# Properties predicted by machine learning for possibly hypothetical materials (not first-principles results)

VSi6C6FO2 (P3m1, No. 156) by ML-r2SCAN → formation energy -1.00 eV/atom
Ti4NbRh5 (P4/mmm, No. 123) by ML-r2SCAN → formation energy -0.74 eV/atom
AgNiGaF6 (P2_1, No. 4) by ML-r²SCAN+U → formation energy -2.33 eV/atom
Li2Ag2SnO4 (P2/c, No. 13) by ML-r²SCAN+rVV10 → formation energy -1.43 eV/atom
Cu2SiO4 (P42/mcm) by ML-r²SCAN+U → formation energy -1.72 eV/atom
TaNbZn3O8 (C2/c) by ML-r²SCAN+U → formation energy -2.42 eV/atom
Rb2LiPd5As2 (Cmcm, No. 63) by ML-r2SCAN → formation energy -0.42 eV/atom
Ba6PtP (C2/m) by ML-r²SCAN+rVV10 → formation energy -0.61 eV/atom
SrNdAlO4 (P4/nmm, No. 129) by ML-r2SCAN → formation energy -3.43 eV/atom
Sc8Sb2TeSeI8 (P2/m, No. 10) by ML-r2SCAN → formation energy -1.37 eV/atom
PdCu6Au (P4/mmm, No. 123) by ML-r2SCAN → formation energy -0.07 eV/atom
CrCo6Ga5 (Cmmm) by ML-r2SCAN → formation energy -0.15 eV/atom
zinc disulfate (P-1, No. 2) by ML-r2SCAN → formation energy -1.43 eV/atom
Ta5Nb2V (Pbam) by ML-r2SCAN → formation energy 0.03 eV/atom
Pr2CuGe2 (C2/m, No. 12) by ML-r2SCAN → formation energy -0.76 eV/atom
BaP2Pt2PbS4 (C2/c, No. 15) by ML-r²SCAN+rVV10 → formation energy -0.92 eV/atom
K2Ca2UO6 (C2/m, No. 12) by ML-r2SCAN → formation energy -2.97 eV/atom
CrTeO4 (I4_1md, No. 109) by ML-r2SCAN → formation energy -1.55 eV/atom
MgAu2Se2 (I4_1/amd, No. 141) by ML-r²SCAN+rVV10 → formation energy -0.53 eV/atom
C4H6CdClN3O3S (P-1, No. 2) by ML-r²SCAN+rVV10 → formation energy -0.49 eV/atom
Pd3Bi2 (Cmcm, No. 63) by ML-r2SCAN → formation energy -0.26 eV/atom
Bi2O(SO4)2 (Cm, No. 8) by ML-r²SCANh → formation energy -1.42 eV/atom
BaCu2O3 (P2_1/c, No. 14) by ML-r2SCAN → formation energy -1.49 eV/atom
Si3H6AuIO2S (P2_1/c, No. 14) by ML-r²SCAN+rVV10 → formation energy -0.70 eV/atom